Estimated by a model fitted to DFT

K2SnCl6(100) on top of SrSe(100)
functional: ML-estimated r²SCAN+rVV10
work of separation: 0.2 J/m²

I4/mcm Zr2Ni(101) on Immm LiC(101)
functional: ML-estimated r²SCAN+rVV10
remark: this method failed a lab check: work of separation
work of separation: 1.9 J/m²